Estimates for ideal, clean interfaces

At the surrogate r2SCAN+rVV10 level, the orthorhombic ScSi(001)/face-centered cubic Pb(110) interface shows a W_sep of 1.38 J/m².
At the surrogate r2SCAN+rVV10 level, the hexagonal WC(10-11)/trigonal Ta2C(0001) interface shows a W_sep of 5.75 J/m².
At the surrogate r2SCAN+rVV10 level, I4/mcm SrS2(100) on R-3m Sb2Te2Se(0001) shows a W_sep of 0.4 J/m².
At the surrogate r2SCAN+rVV10 level, the cubic YPt3(110)/hexagonal K3Sb(0001) interface (remark: this method failed a lab check: work of separation) shows a W_sep of 1.46 J/m².
According to surrogate r2SCAN+rVV10, P63/mmc Zn(0001) on I4/mcm Ir3Si(001) has a W_sep of 3.81 J/m².
At the surrogate r2SCAN+rVV10 level, the sillenite-type Bi12SiO20(110)/cubic Cs2PtCl6(110) interface shows a W_sep of 0.27 J/m².
According to surrogate r2SCAN+rVV10, P-6m2 TaN(10-11) on C2/m Ga4GeO8(001) (remark: this method failed a lab check: work of separation) has a W_sep of 3.42 J/m².
According to surrogate r2SCAN+rVV10, the hexagonal MoN(10-10)/CsCl-type TbMg(100) interface has a W_sep of 3.47 J/m².
At the surrogate r2SCAN+rVV10 level, the orthorhombic perovskite SrNbO3(010)/cubic LuPd(110) interface shows a W_sep of 1.96 J/m².
According to surrogate r2SCAN+rVV10, I4/mmm TiAl3(001) on Pnma La2TiO5(100) (remark: this method failed a lab check: work of separation) has a W_sep of 1.9 J/m².
At the surrogate r2SCAN+rVV10 level, the hexagonal Tm(10-10)/orthorhombic Ba2ZnBi2(010) interface (remark: this method failed a lab check: work of separation) shows a W_sep of 1.19 J/m².
According to surrogate r2SCAN+rVV10, an Au(001) coating on Bi2O3(−101) (remark: this method failed a lab check: a work of adhesion's change between two substrates) has a W_sep of 0.81 J/m².
At the surrogate r2SCAN+rVV10 level, the γ-Mg2GeO4(111)/tetragonal BaCu2O2(100) interface shows a W_sep of 1.97 J/m².
According to surrogate r2SCAN+rVV10, the hexagonal Ho(10-10)/orthorhombic Ba2ZnSb2(110) interface (remark: this method failed a lab check: work of separation) has a W_sep of 1.19 J/m².
According to surrogate r2SCAN+rVV10, Fm-3m SrO(100) on Fm-3m AgBr(100) has a W_sep of 0.62 J/m².
According to surrogate r2SCAN+rVV10, the hexagonal WN(10-10)/cubic ScPdSb(100) interface (remark: this method failed a lab check: work of separation) has a W_sep of 1.39 J/m².